## cubic ThN(100)/Ga₄GeC₄(10-10) (P6₃mc) contact
ML-r2SCAN+rVV10 with HSE06 band edges results
remark: this method failed a lab check
n-type SBH: 0.64 eV